Rough figures, taken from calculations and perturbed at random

With approximate r2SCAN, we obtain for migration of the Sn interstitial in GeO2 (germanium(IV) oxide) in #136 (rutile, +4 charge state) a ΔEm ([0 1 0] direction) of 2.48 eV.
With approximate r2SCAN, we obtain for migration of the Cl interstitial in Ga2O3 (gallium sesquioxide) in #12 (β-phase, -1 charge state) a ΔEm ([0 1 0] direction) of 0.33 eV.
With approximate r2SCAN, we obtain for migration of the H interstitial in Ge (germanium) (-1 charge state) a barrier to long-range migration in three dimensions of 0.88 eV.
Calculations on migration of the Be interstitial in HfO2 (hafnium(IV) oxide) in #14 (monoclinic, +2 charge state) with approximate HSE06 yield a ΔEm ([0 0 1] direction) of 0.06 eV.